# ML estimates for possibly hypothetical materials (not simulated directly)

[ML-r²SCAN with HSE06's shift] amorphous HfO1.607N0.262 (remark: a learned potential made the glass; this method failed a lab check): estimated Tauc gap energy E_T = 4.2 eV
[ML-r²SCAN with HSE06's shift] amorphous La45Se55 (remark: a learned potential made the glass; this method failed a lab check): estimated Tauc gap energy E_T = 2.7 eV
[ML-r²SCAN with HSE06's shift] amorphous Si0.87Ca0.13O0.748N0.748 (remark: a learned potential made the glass; this method failed a lab check): estimated Tauc gap energy E_T = 5.1 eV
[ML-r²SCAN with HSE06's shift] amorphous Bi57Si32W11 oxynitride with 45% N (remark: a learned potential made the glass; this method failed a lab check): estimated Tauc gap energy E_T = 2.8 eV
[ML-r²SCAN with HSE06's shift] amorphous Si83Al12Ge5 oxide (remark: a learned potential made the glass; this method failed a lab check): estimated Tauc gap energy E_T = 6.4 eV
[ML-r²SCAN with HSE06's shift] amorphous (Al2O3)0.333(HfO2)0.347(SiO2)0.32 (remark: a learned potential made the glass; this method failed a lab check): estimated Tauc gap energy E_T = 6.0 eV
[ML-r²SCAN with HSE06's shift] amorphous Al0.65Si0.35O1.552N0.082 (remark: a learned potential made the glass; this method failed a lab check): estimated Tauc gap energy E_T = 5.9 eV
[ML-r²SCAN with HSE06's shift] amorphous (SiO2)0.864(La2O3)0.074(B2O3)0.062 (remark: a learned potential made the glass; this method failed a lab check): estimated Tauc gap energy E_T = 6.7 eV
[ML-r²SCAN with HSE06's shift] amorphous Sb8Te92 (remark: a learned potential made the glass; this method failed a lab check): estimated Tauc gap energy E_T = 0.4 eV
[ML-r²SCAN with HSE06's shift] amorphous (GeO2)0.87(TiO2)0.13 (remark: a learned potential made the glass; this method failed a lab check): estimated Tauc gap energy E_T = 5.0 eV
[ML-r²SCAN with HSE06's shift] amorphous Zr0.58Al0.42O0.519N0.847 (remark: a learned potential made the glass; this method failed a lab check): estimated Tauc gap energy E_T = 3.2 eV
[ML-r²SCAN with HSE06's shift] amorphous (TeO2)0.586(Ta2O5)0.149(ZrO2)0.264 (remark: a learned potential made the glass; this method failed a lab check): estimated Tauc gap energy E_T = 3.9 eV
[ML-r²SCAN with HSE06's shift] amorphous Hf0.83Al0.17O1.018N0.598 (remark: a learned potential made the glass; this method failed a lab check): estimated Tauc gap energy E_T = 3.6 eV
[ML-r²SCAN with HSE06's shift] amorphous Zn30Se56S14 (remark: a learned potential made the glass; this method failed a lab check): estimated Tauc gap energy E_T = 1.7 eV
[ML-r²SCAN with HSE06's shift] amorphous Fe71Zr29 oxide (remark: a learned potential made the glass; this method failed a lab check): estimated Tauc gap energy E_T = 4.0 eV
[ML-r²SCAN with HSE06's shift] amorphous La13Ge52Se35 (remark: a learned potential made the glass; this method failed a lab check): estimated Tauc gap energy E_T = 0.8 eV
[ML-r²SCAN with HSE06's shift] amorphous Ge35As28Te18S19 (remark: a learned potential made the glass; this method failed a lab check): estimated Tauc gap energy E_T = 0.7 eV
[ML-r²SCAN with HSE06's shift] amorphous Ag38Sb20Te12Se30 (remark: a learned potential made the glass; this method failed a lab check): estimated Tauc gap energy E_T = 0.8 eV
[ML-r²SCAN with HSE06's shift] amorphous (La2O3)0.371(PbO)0.314(HfO2)0.257(Bi2O3)0.057 (remark: a learned potential made the glass; this method failed a lab check): estimated Tauc gap energy E_T = 3.2 eV
[ML-r²SCAN with HSE06's shift] amorphous Se18W38Ge5Te39 (remark: a learned potential made the glass; this method failed a lab check): estimated Tauc gap energy E_T = 1.5 eV
[ML-r²SCAN with HSE06's shift] amorphous Sb42P43Se15 (remark: a learned potential made the glass; this method failed a lab check): estimated Tauc gap energy E_T = 0.4 eV
[ML-r²SCAN with HSE06's shift] amorphous (TeO2)0.363(WO3)0.33(ZnO)0.209(Ga2O3)0.099 (remark: a learned potential made the glass; this method failed a lab check): estimated Tauc gap energy E_T = 3.9 eV
[ML-r²SCAN with HSE06's shift] amorphous Ge39S41Te20 (remark: a learned potential made the glass; this method failed a lab check): estimated Tauc gap energy E_T = 1.0 eV
[ML-r²SCAN with HSE06's shift] amorphous Sc7Se71S22 (remark: a learned potential made the glass; this method failed a lab check): estimated Tauc gap energy E_T = 1.5 eV